Properties predicted by machine learning for known or invented materials (not first-principles results)

When Ag$_{5}$MgTi$_{4}$ in Immm, orthorhombic is calculated with ML-r2SCAN meta-GGA, the lowest principal unscreened plasma frequency is 2.64 eV. When Ba$_{2}$LaBiO$_{6}$ in I4/m, tetragonal is calculated with ML-r²SCAN shifted to the HSE06 gap, the refractive index perpendicular to the c axis at 589 nm is 2.10.